Approximate values: calculated results with some random noise added.

If approximate DFT-r2SCAN is used for Zr in Rh at 550 K, the resulting ΔG_seg (bulk → GB) is about -0.75 eV.
The approximate r2SCAN (VASP, on a learned potential's structure, cutoff ev: 450, mesh ang: 32) data give the segregation energy per defect for a Σ27(115) grain boundary in Cu with its roomy atom taken out and its tight atom taken out as about -1.26 eV.
Modelling N incorporated on the O sublattice in zircon (ZrSiO4) with approximate DFT-HSE06, one finds that the metastable Ec − ε(3+/2+) is 5.80 eV.
What does approximate r2SCAN with hybrid band edges give for the ΔEv (GaN relative to Ta0.6Ge0.4O2.3) of amorphous Ta0.6Ge0.4O2.3 on GaN (remark: a learned potential made the glass)? 1.45 eV.
Checked the approximate r2SCAN+rVV10 with HSE06 band edges ΔEv (ZrSe2 relative to MoSTe) for MoSTe on ZrSe2 (remark: unreliable, as it has next to no gap; this method failed a lab check: barrier for holes) and got -0.77 eV.
The predicted EF − Ev at the interface for an IrSi contact on Si(111), with segregated Al (remark: this method failed its lab check), using approximate r2SCAN with HSE06 band edges, is 0.93 eV.
As for a complex of Ga incorporated on the Zr sublattice and Mg incorporated on the Zr sublattice in monoclinic zirconium dioxide (remark: the host may rearrange around Ga_Zr–Mg_Zr(-1)), the Eb (positive = bound) for Ga_Zr^1- + Mg_Zr^0 → (Ga_Zr-Mg_Zr)^1- with approximate DFT-HSE06 comes out at 0.95 eV.
The approximate r2SCAN (Ansatz, on VASP's structure) data give the segregation energy ΔE_seg vs. bulk for a substitutional arsenic impurity at the a-Ti0.50(Si,Ge)0.50-on-Si0.5Ge0.5 contact (sample 12, atomic plane 3, Si site 2, first shell of 2 Ge and 2 Si) as about -0.6 eV.
Approximate DFT-r2SCAN minimum segregation energy for Nb in Pt at 400 K: -0.27 eV.
The energy change on moving the impurity from bulk germanium to the interface for Sn in place of Ge or Si at the interface of Ge on Si(001) (0.84×10¹⁴ per cm²), according to approximate DFT-r2SCAN, is -0.08 eV.
What does approximate DFT-r2SCAN give for the 3D migration barrier of diffusion of interstitial O in bcc tantalum metal (#229)? 1.38 eV.
Within approximate r2SCAN+rVV10 with HSE06 band edges, the ΔEv (SrCN2 relative to CuAlO2) for rhombohedral SrCN2(01-12) on top of rhombohedral CuAlO2(01-12) comes to about -1.0 eV.
At the approximate DFT-HSE06 level, the energy change on moving the impurity from bulk silicon to the interface for an interstitial F atom at the Si0.75Ge0.25-on-Si(001) interface (areal density 1.69 × 10¹⁴ cm⁻²) (remark: the alloy is an ordered stand-in) is about -0.1 eV.
